# Neural-network predictions for known or invented materials (not first-principles results)

When orthorhombic Al<sub>2</sub>TiO<sub>5</sub> (dialuminium titanium pentaoxide) (space group Cmcm) is calculated with ML-r²SCAN, the formation energy is -3.3 eV per atom.
We ran ML-r²SCAN on trigonal TlGaMo<sub>2</sub>O<sub>8</sub> (space group P-3m1) and found that its formation energy is -2.0 eV per atom.
When tetragonal SrCrC (space group P4/nmm) is calculated with ML-r²SCAN, the formation energy is 0.0 eV per atom.
We ran ML-HSE on trigonal In<sub>2</sub>Al<sub>2</sub>TeSe<sub>5</sub> (space group P3<sub>1</sub>) and found that its formation energy is -0.8 eV per atom.